Estimates from a network trained on simulations for possibly hypothetical materials (not first-principles results):

Calculations on Cu4MoTe4 [Pm-3m] with ML-HSEsol yield an estimated energy band gap of 0.54 eV.
Calculations on Co2InLaNbO8 [C2/c] with ML-HSE06 hybrid DFT yield an estimated energy band gap of 2.26 eV.
With ML-HSE06 hybrid DFT, we obtain for Li3V12CuN16 [Pmmm] an estimated energy band gap of 0.00 eV.
With ML-HSE06 hybrid DFT, we obtain for Cl4Cu2K [Fddd] an estimated energy band gap of 0.00 eV.
With ML-DD-r²SCANH with spin-orbit coupling, we obtain for Cd4HgSe4Te [Pm] an estimated energy band gap of 1.04 eV.
Calculations on Na2Zr3O6(O2) [P-1] with ML-HSE06 hybrid DFT yield an estimated energy band gap of 5.00 eV.
Calculations on Cs14Hg7O28RuSi6 [C2] with ML-HSE06 hybrid DFT yield an estimated energy band gap of 2.35 eV.
Calculations on AgAs2AuCs4 [C2/m] with ML-HSE06 hybrid DFT yield an estimated energy band gap of 1.54 eV.
Calculations on AgPt3Sb4 [P2/m] with ML-HSE06 hybrid DFT yield an estimated energy band gap of 0.00 eV.
Calculations on Ca3IrO6 [P-6] with ML-HSE06 hybrid DFT yield an estimated energy band gap of 2.10 eV.
With ML-HSE06 hybrid DFT, we obtain for TiZnCu2S5 [P3] an estimated energy band gap of 0.00 eV.
With ML-HSE06 hybrid DFT, we obtain for V4O4La3 [Amm2] an estimated energy band gap of 0.00 eV.